Machine-learning estimates for real and hypothetical materials:

Fe2C (F-43m), neutral C vacancy, C-rich by ML-r²SCAN → energy of formation -0.2 eV
tetragonal BaMgAgSb2 (1110) (I-4m2) by ML-RPBE → E_ads(N) from RPBE 1.1 eV